Surrogate-model predictions

RuAl(110) on B-ended Ta2B(001) (CuAl2 structure)
functional: ML-predicted r2SCAN+rVV10
remark: this method has passed no lab check, and failed one on pairs that react
ideal work of separation: 4.66 J m⁻²

TaSe3(001) (P21/m) on SrF2(111) (Fm-3m)
functional: ML-predicted r2SCAN+rVV10
remark: this method failed a lab check: work of separation
ideal work of separation: 0.24 J m⁻²

LaNi2(100) (Fd-3m) on Sr(10-10) (P63/mmc)
functional: ML-predicted r2SCAN+rVV10
ideal work of separation: 1.52 J m⁻²

Pr2O3(100) (Ia-3) on Ba2ZrS4(001) (I4/mmm)
functional: ML-predicted r2SCAN+rVV10
ideal work of separation: 0.9 J m⁻²

LaZn5(10-10) (P6/mmm) on SrMoO4(101) (I41/a)
functional: ML-predicted r2SCAN+rVV10
remark: this method failed a lab check: work of separation
ideal work of separation: 0.92 J m⁻²

Ti-terminated Ti2SnC(0001) (211 MAX structure)/Ce(111) interface
functional: ML-predicted r2SCAN+rVV10
remark: this method has passed no lab check, and failed one on pairs that react
ideal work of separation: 2.95 J m⁻²

P63/mmc Ti3Al(0001) on P6/mmm YB2(10-10)
functional: ML-predicted r2SCAN+rVV10
ideal work of separation: 5.09 J m⁻²

Co2AlSi2(01-11) (P-3m1) on BaTe3(001) (P-421m)
functional: ML-predicted r2SCAN+rVV10
remark: this method failed a lab check: work of separation
ideal work of separation: 1.27 J m⁻²

CaMg2Bi2(10-11) (P-3m1) on BeO(11-20) (P63mc)
functional: ML-predicted r2SCAN+rVV10
ideal work of separation: 0.39 J m⁻²

LiGaO2(010) (β-NaFeO2 structure)/Al3Sc(111) interface
functional: ML-predicted r2SCAN+rVV10
remark: this method failed a lab check: a work of adhesion's change between two substrates
ideal work of separation: 1.78 J m⁻²

Y(0001) on Nb2O5(111) (B-type pentoxide structure)
functional: ML-predicted r2SCAN+rVV10
remark: this method failed a lab check: a work of adhesion's change between two substrates
ideal work of separation: 3.78 J m⁻²

P63/mmc Pm(0001) on F-43m ThNiSn(110)
functional: ML-predicted r2SCAN+rVV10
remark: this method failed a lab check: work of separation
ideal work of separation: 2.39 J m⁻²

KF(100) (Fm-3m) on CuAlO2(01-12) (R-3m)
functional: ML-predicted r2SCAN+rVV10
ideal work of separation: 0.61 J m⁻²

ZrIr3(111) (Pm-3m) on Y2C(0001) (R-3m)
functional: ML-predicted r2SCAN+rVV10
ideal work of separation: 3.62 J m⁻²

TiSi2(010) (Cmcm) on Ta6S(100) (C2/c)
functional: ML-predicted r2SCAN+rVV10
ideal work of separation: 3.94 J m⁻²

Ni3Ge(111) (Pm-3m) on CaCl2(100) (Pnnm)
functional: ML-predicted r2SCAN+rVV10
remark: this method failed a lab check: work of separation
ideal work of separation: 0.49 J m⁻²

LiO(10-12) (P63/mmc) on ScVO4(110) (I41/amd)
functional: ML-predicted r2SCAN+rVV10
ideal work of separation: 1.25 J m⁻²

Pt2Si(101) (I4/mmm) on WTe2(001) (Pmn21)
functional: ML-predicted r2SCAN+rVV10
ideal work of separation: 0.84 J m⁻²

NdPt2(111) (Fd-3m) on Li(111) (Im-3m)
functional: ML-predicted r2SCAN+rVV10
ideal work of separation: 2.35 J m⁻²

Y2Si2O7(110) (thortveitite structure)/Tl(0001) interface
functional: ML-predicted r2SCAN+rVV10
remark: this method failed a lab check: a work of adhesion's change between two substrates
ideal work of separation: 0.5 J m⁻²

Re(0001) (P63/mmc) on TiSi(001) (Pnma)
functional: ML-predicted r2SCAN+rVV10
ideal work of separation: 4.23 J m⁻²

HoRh(100) (Pm-3m) on PtSi(101) (Pnma)
functional: ML-predicted r2SCAN+rVV10
ideal work of separation: 3.9 J m⁻²

Ba3SnO(110) (Pm-3m) on ZrTe3(10-1) (P21/m)
functional: ML-predicted r2SCAN+rVV10
ideal work of separation: 1.12 J m⁻²

P6/mmm VB2(10-11) on Fm-3m Co2FeAl(100)
functional: ML-predicted r2SCAN+rVV10
ideal work of separation: 4.24 J m⁻²